Within ML-r2SCAN+rVV10, SrGa<sub>2</sub>Se<sub>2</sub>S<sub>2</sub> (Cccm) (T/K = 300) is found to have a phonon thermal conductivity of the isotopically pure crystal of 3.2 W/mK.
single-layer SnSe supported on Ni(111) was studied in ML-r2SCAN+rVV10 with HSE06 band edges (remark: this method failed a lab check), where its n-type barrier height equals 0.6 eV.
Within ML-r2SCAN meta-GGA, V8Cr14Fe2P15 (P-3m1) is found to have a predicted bandgap of 0.0 eV.
Sm<sub>2</sub>Co<sub>7</sub>B<sub>3</sub> (P6/mmm) was studied in ML-r2SCAN meta-GGA, where its shear modulus μ equals 89 GPa.
an YCu<sub>5</sub>(10-10) (P6/mmm)/GeO<sub>2</sub>(01-11) (P3<sub>1</sub>21) stack, lattice match 3 was studied in ML-r2SCAN+rVV10 with HSE06 band edges (remark: this method failed a lab check), where its n-type barrier height equals 0.4 eV.
Within ML-r2SCAN+rVV10, Sb<sub>2</sub>TeSe<sub>2</sub>(0001) (R3m)/AlAsO<sub>4</sub>(10-12) (P3<sub>1</sub>21), lattice match 2 (remark: this method failed a lab check) is found to have a work of separation (WoS) of 0.5 J/m².
Within ML-r2SCAN+rVV10 with HSE06 band edges, sodium-site europium (Eu<sub>Na</sub>) in Na<sub>3</sub>Tm<sub>2</sub>InSe<sub>6</sub> (C2/m) (growth conditions giving the lowest defect formation energy) (remark: further charges may be stable) is found to have a defect formation energy with E<sub>F</sub> halfway between the VBM and CBM of 0.0 eV.
Within ML-DD-RSH-CAM, a fluorine monovacancy (V<sub>F</sub>) in cotunnite strontium fluoride (remark: further charges may be stable) is found to have a (1+/0) donor level above the valence band of 8.8 eV.